ML estimates.

Compound, Theory, Remark, Formation energy [eV/atom]
amorphous Si46Y27Sc27 oxynitride with 32% N, ML-r2SCAN, a learned potential made the glass, -2.7
non-crystalline Ti-Si-Sr-O (cation ratio Ti:Si:Sr = 64:23:13), ML-r2SCAN, a learned potential made the glass, -3.0
non-crystalline Si-Mg-Sr-O (cation ratio Si:Mg:Sr = 64:26:10), ML-r2SCAN, a learned potential made the glass, -3.0
"non-crystalline Se-S-Si (19 at.% S and 16 at.% Si, balance Se)", ML-r²SCAN+D3, a learned potential made the glass, -0.2
non-crystalline Sc-Te-Si-Ti-O (cation ratio Sc:Te:Si:Ti = 50:30:13:7), ML-r2SCAN, a learned potential made the glass, -2.7
"non-crystalline S-Ge-As-Ga (27 at.% Ge, 21 at.% As and 12 at.% Ga, balance S)", ML-r²SCAN+D3, a learned potential made the glass, -0.2
non-crystalline Al₃₁.₁Si₉.₈O₄₄.₉N₁₄.₂, ML-r2SCAN, a learned potential made the glass, -2.6
amorphous Si80Sc20 oxynitride with 40% N, ML-r2SCAN, a learned potential made the glass, -2.2
amorphous Sb11Si61Te28, ML-r²SCAN+D3, a learned potential made the glass, 0.0
amorphous Si69Ta31 oxide, ML-r2SCAN, a learned potential made the glass, -2.9
non-crystalline Si-Ta-O (cation ratio Si:Ta = 85:15), ML-r2SCAN, a learned potential made the glass, -2.9
amorphous As47La42Mg11 oxynitride with 16% N, ML-r2SCAN, a learned potential made the glass, -2.6